Learned estimates of DFT results for known or invented materials (not calculations).

ML-r2SCAN with hybrid band edges predicts that the Al$_{0.6}$Ge$_{0.4}$N$_{1.13}$/4H-SiC interface (remark: a learned potential made the glass; this method failed a lab check) has a conduction band offset of Al$_{0.6}$Ge$_{0.4}$N$_{1.13}$ with respect to 4H-SiC of 0.04 eV.
ML-r2SCAN meta-GGA predicts that Sc$_{2}$CdB$_{3}$ (scandium cadmium boride) (space group P$\bar{3}$m1, no. 164) has a free-carrier plasma frequency of 3.94 eV.
ML-r2SCAN+rVV10 gives BiSnTe (bismuth tin telluride) (space group P$\bar{3}$m1, no. 164) a free-carrier plasma frequency of 0.90 eV.
ML-HSE06 with spin-orbit coupling where it matters, over all directions gives AsO$_{4}$Sn (space group I$\bar{4}$, no. 82) an electron band mass of 0.97 mₑ.
ML-r2SCAN meta-GGA gives the (001) surface of TiNi2Hf (space group P4/mmm) a surface energy γ of 2.22 J m⁻².
ML-r2SCAN meta-GGA gives PtAl2 on AlSb(110) an areal energy density of the interface of 0.80 J m⁻².
ML-r2SCAN+rVV10 predicts that MoO$_{2}$(10$\bar{1}$) [P2$_{1}$/c]/Sr$_{2}$Nb$_{2}$O$_{7}$(010) [Cmc2$_{1}$] (remark: this method failed a lab check) has an interfacial work of separation of 0.58 J m⁻².
ML-r2SCAN meta-GGA predicts that a (1 0 0)-oriented surface of SrCu$_{3}$V$_{4}$O$_{12}$ (strontium copper vanadium oxide) (space group Im$\bar{3}$, no. 204) has a work function Φ of 4.35 eV.
ML-HSE06 hybrid DFT gives BaGdMgO$_{6}$Ta (space group Pc, no. 7) an estimated band-gap energy of 5.65 eV.
ML-r2SCAN+rVV10 with HSE06 band edges predicts that SiC(110) [F$\bar{4}$3m] on an InP(100) [F$\bar{4}$3m] substrate has a valence band offset of SiC with respect to InP of -0.66 eV.
ML-r2SCAN+rVV10 with HSE06 band edges gives W(100) [Im$\bar{3}$m]/Rb$_{2}$TeCl$_{6}$(100) [Fm$\bar{3}$m] (remark: this method failed a lab check) a φ$_{Bn}$ of 1.04 eV.
ML-r2SCAN meta-GGA gives the crystalline Nb$_{3}$ScC$_{4}$/SiO$_{2}$ interface (remark: a learned potential made the glass) a work per unit area to separate the interface without relaxation of 1.25 J m⁻².
ML-r2SCAN+rVV10 gives glassy Ge$_{6}$Nb$_{49}$P$_{45}$ (remark: a learned potential made the glass) a Young modulus of 154 GPa.
ML-r2SCAN+rVV10 gives NiS(10$\bar{1}$1) [R3m]/SrSe(100) [Fm$\bar{3}$m] (remark: this method failed a lab check) an interfacial work of separation of 0.67 J m⁻².
ML-r2SCAN meta-GGA gives MgBeAl2O4F2 (space group Pnma) a hole eff. mass of 3.3 mₑ.
ML-r2SCAN+rVV10 gives C$_{12}$H$_{14}$MgV$_{4}$O$_{10}$ (space group P$\bar{1}$, no. 2) a hole eff. mass of 18.9 mₑ.